Approximate values from a learned model for known or invented materials (not calculations):

Ba₄La₃NbAlSb₅O₂₀ in P2₁/c, No. 14 by ML-r2SCAN => estimated least direct gap with spin-orbit coupling 2.38 eV
Cs₂PaSeI₅ in I4mm, No. 107 by ML-r2SCAN+rVV10 => estimated least direct gap with spin-orbit coupling 1.55 eV
SrPbSe₂ in P4/mmm, No. 123 by ML-HSE06 => estimated least direct gap with spin-orbit coupling 0.50 eV
calcium pyrotantalate in Cmcm, No. 63 by ML-HSE06 => estimated least direct gap with spin-orbit coupling 4.56 eV